Q: What does ML-r²SCAN+rVV10 shifted to the HSE06 gap give for C10H14N3NaO5Se in P-1, #2?
A: The direct absorption at 589 nm is 0.0 per μm.

Task: estimate the ML-r²SCAN shifted to the HSE06 gap result for Al2 Cu2 F16 Sr3 in P2_1, #4.
Answer: direct absorption at 589 nm 0.0 per μm

Q: What does ML-r²SCAN+U shifted to the HSE06 gap give for Ga4Pt2O7 in C2?
A: The direct absorption at 589 nm is 1.4 per μm.

Task: estimate the ML-r²SCAN+U+rVV10 shifted to the HSE06 gap result for Br9 Na3 Ti2 in P2_1, #4.
Answer: direct absorption at 589 nm 0.0 per μm

Task: estimate the ML-r²SCAN+U shifted to the HSE06 gap result for O8 Pt1 V2 Zn1 in C2/m, #12.
Answer: direct absorption at 589 nm 0.0 per μm

Q: What does ML-r²SCAN shifted to the HSE06 gap give for O20 Pb1 Pd2 Rb2 Sc4 Te3 in P-1, #2?
A: The direct absorption at 589 nm is 0.0 per μm.

Task: estimate the ML-r²SCAN+rVV10 shifted to the HSE06 gap result for B20 Br2 Cu1 H16 N8 S2 in P-1, #2.
Answer: direct absorption at 589 nm 0.0 per μm

Task: estimate the ML-r²SCAN shifted to the HSE06 gap result for Ag2 F5 Mn1 in P2_12_12_1, #19.
Answer: direct absorption at 589 nm 0.0 per μm

Q: What does ML-r²SCAN+rVV10 shifted to the HSE06 gap give for Br8 H2 Tl1 Y1 in P-1, #2?
A: The direct absorption at 589 nm is 0.2 per μm.

Task: estimate the ML-r²SCAN+U+rVV10 shifted to the HSE06 gap result for Cr1 I6 Sc1 in P-31c, #163.
Answer: direct absorption at 589 nm 0.6 per μm

Task: estimate the ML-r²SCAN shifted to the HSE06 gap result for Al1 Er1 In1 Mg1 S4 Se2 in P-1, #2.
Answer: direct absorption at 589 nm 1.8 per μm

Task: estimate the ML-r²SCAN+U shifted to the HSE06 gap result for Mn2 O24 P6 Sn1 V3 in P1, #1.
Answer: direct absorption at 589 nm 0.2 per μm

Task: estimate the ML-r²SCAN+rVV10 shifted to the HSE06 gap result for Rb2HgSiSeS3 in Cm.
Answer: direct absorption at 589 nm 0.0 per μm

Task: estimate the ML-r²SCAN shifted to the HSE06 gap result for Ca2 F19 Sb1 Y4 in R3m, #160.
Answer: direct absorption at 589 nm 0.0 per μm

Task: estimate the ML-r²SCAN shifted to the HSE06 gap result for Nb2OsPtSn2 in I-42d.
Answer: direct absorption at 589 nm 20.7 per μm

Task: estimate the ML-r²SCAN+U shifted to the HSE06 gap result for Cu5Al5GeO12 in P2/m.
Answer: direct absorption at 589 nm 0.0 per μm

Task: estimate the ML-r²SCAN shifted to the HSE06 gap result for silver antimony disulfide in P2_1/m, #11.
Answer: direct absorption at 589 nm 5.2 per μm

Q: What does ML-r²SCAN+rVV10 shifted to the HSE06 gap give for MnZrSe3 in P-1?
A: The direct absorption at 589 nm is 19.0 per μm.

Q: What does ML-r²SCAN shifted to the HSE06 gap give for Fe1 La3 O12 Sr4 in C2/m, #12?
A: The direct absorption at 589 nm is 10.0 per μm.

Task: estimate the ML-r²SCAN shifted to the HSE06 gap result for RbAuH3 in I4/mmm.
Answer: direct absorption at 589 nm 0.0 per μm

Q: What does ML-r²SCAN+U shifted to the HSE06 gap give for F6 Li2 Sr1 in P2_1/c, #14?
A: The direct absorption at 589 nm is 0.0 per μm.

Q: What does ML-r²SCAN+rVV10 shifted to the HSE06 gap give for C2H6CaO6 in Pbca?
A: The direct absorption at 589 nm is 0.0 per μm.

Q: What does ML-r²SCAN shifted to the HSE06 gap give for Ir1 Mg1 O6 Sr3 in R-3c, #167?
A: The direct absorption at 589 nm is 9.3 per μm.

Task: estimate the ML-r²SCAN shifted to the HSE06 gap + SOC result for LiNpN2 in I41/amd.
Answer: direct absorption at 589 nm 12.5 per μm